Estimated by a model fitted to DFT

Task: estimate the ML-estimated r²SCAN+rVV10 result for barium titanate (100) [P4mm] on platinum tetrafluoride (100) [Fdd2].
Answer: W_sep 1.63 J m⁻²

Q: What does ML-estimated r²SCAN+rVV10 give for CuAu(001) [P4/mmm] on dihafnium silicide (211) [I4/mcm]?
A: The W_sep is 3.79 J m⁻².

Task: estimate the ML-estimated r²SCAN+rVV10 result for gold(110) [Fm-3m] on indium vanadate (010) [Cmcm] (remark: this method failed a lab check: work of separation).
Answer: W_sep 0.78 J m⁻²

Task: estimate the ML-estimated r²SCAN+rVV10 result for iron platinum (100) [P4/mmm] on molybdenum ditelluride (0001) [P6_3/mmc] (remark: this method failed a lab check: work of separation).
Answer: W_sep 1.27 J m⁻²

Q: What does ML-estimated r²SCAN+rVV10 give for Mo3Te4(10-11) [R-3] on calcium peroxide (001) [I4/mmm] (remark: this method failed a lab check: work of separation)?
A: The W_sep is 0.33 J m⁻².

Q: What does ML-estimated r²SCAN+rVV10 give for zirconium dodecaboride (111) [Fm-3m] on praseodymium hexaboride (111) [Pm-3m]?
A: The W_sep is 3.05 J m⁻².

Q: What does ML-estimated r²SCAN+rVV10 give for Ta2GaC(0001) [P6_3/mmc] on Ta4AlC3(0001) [P6_3/mmc]?
A: The W_sep is 6.4 J m⁻².

Task: estimate the ML-estimated r²SCAN+rVV10 result for Fm-3m Cs2SnCl6(100) on I4/mmm Ca4As2O(001).
Answer: W_sep 0.21 J m⁻²

Q: What does ML-estimated r²SCAN+rVV10 give for NiAl(110) on B-ended MgB2(10−14) (aluminium diboride structure) (remark: this method has passed no lab check, and failed one on pairs that react)?
A: The W_sep is 2.16 J m⁻².

Task: estimate the ML-estimated r²SCAN+rVV10 result for KDyS2(10-14) [R-3m] on barium germanate (001) [P2_12_12_1].
Answer: W_sep 0.63 J m⁻²

Q: What does ML-estimated r²SCAN+rVV10 give for hafnium digermanide (010) [Cmcm] on platinum diphosphide (100) [Pa-3] (remark: this method failed a lab check: work of separation)?
A: The W_sep is 2.77 J m⁻².

Task: estimate the ML-estimated r²SCAN+rVV10 result for I4/mcm Fe2B(001) on Cmcm ZrSi2(010).
Answer: W_sep 5.05 J m⁻²

Task: estimate the ML-estimated r²SCAN+rVV10 result for aluminum(100) [Fm-3m] on sodium yttrium sulfide (10-14) [R-3m] (remark: this method failed a lab check: work of separation).
Answer: W_sep 0.61 J m⁻²

Q: What does ML-estimated r²SCAN+rVV10 give for molybdenum(110) [Im-3m] on tin monosulfide (100) [Pnma] (remark: this method failed a lab check: work of separation)?
A: The W_sep is 2.22 J m⁻².

Task: estimate the ML-estimated r²SCAN+rVV10 result for Sr4As2O(001) [I4/mmm] on CZTS(100) [I-4].
Answer: W_sep 0.89 J m⁻²

Task: estimate the ML-estimated r²SCAN+rVV10 result for titanium disilicide (010) [Cmcm] on indium oxide (100) [Ia-3] (remark: this method failed a lab check: work of separation).
Answer: W_sep 2.49 J m⁻²